Values estimated by a neural network for known or invented materials:

1. Pb (111) coating on rhombohedral trifluoride-type AlF3 (10−10): ML-r²SCAN+rVV10 with HSE06 band edges electron barrier 1.60 eV
2. Pt (111) coating on rock salt-type KCl (001): ML-r²SCAN+rVV10 with HSE06 band edges electron barrier 3.73 eV